{"formula": "La16Pd3Au4O10", "sg": "P21/c", "xc": "ML-hybrid DFT (HSE06)", "estimated bandgap [eV]": 0.00}
{"formula": "KTa0.5Nb0.5O3/YInO3 on LaAl0.5Sc0.5O3(001)", "xc": "an ML model of a dielectric-dependent hybrid+SOC", "remark": "this method failed a lab check", "ΔEv (KTa0.5Nb0.5O3 relative to YInO3) [eV]": -0.18}
{"formula": "bilayer ScAgP2Te6", "xc": "ML-r2SCAN+rVV10", "remark": "this method failed a lab check", "ideal work of separation [J/m^2]": 0.283}
{"formula": "Hf2Zr2Mn2FeNi", "sg": "P-4m2", "xc": "ML-DFT (r2SCAN)", "bulk modulus K [GPa]": 108}
{"formula": "(102)-oriented Ca9Ta7Al24 surface", "sg": "Pm", "xc": "ML-DFT (r2SCAN)", "E_surf [J/m^2]": 1.33}
{"formula": "Na2Ti6O13", "sg": "C2/m", "case": "(201) surface", "xc": "ML-RPBE", "RPBE ΔE_ads(*H) [eV]": 0.41}
{"formula": "NaAg2", "sg": "Fd-3m", "xc": "ML-DFT-LDA", "estimated bandgap [eV]": 0.00}
{"formula": "Ni3B (010)/KDyS2 (0001) interface", "xc": "ML-r2SCAN+rVV10 with HSE06 band edges", "remark": "this method failed a lab check; 4f levels left out", "n-type Schottky barrier height [eV]": 2.69}